Learned estimates of DFT results (not first-principles results):

ML-r2SCAN+rVV10 predicts that a (102) slab of ZnGa₂SiAs₄ in I4̄2m has a surface energy of 0.9 J/m2. ML-r2SCAN+rVV10 with HSE06 band edges gives a film of R3̄c PrAlO₃ (112̄0) on Fm3̄m BaS (100) (remark: 4f levels left out) a valence offset (film less substrate) of -1.7 eV.